Estimates, from a fitted model

Parameter used for K6Ta2.9Nb1.1S22 — ML-estimated E_g: 1.94 eV
Moreover, Pt$_{0.15}$Rh$_{0.85}$ has an ML-estimated work function of 5.04 eV.
As for Yb$_{1.14}$Sc$_{0.86}$Si$_2$O$_7$, its ML-estimated room-temperature thermal conductivity is 9.8 W/mK.
Under ambient conditions, La2MnBaO6 has an ML-estimated relative permittivity of 26.4.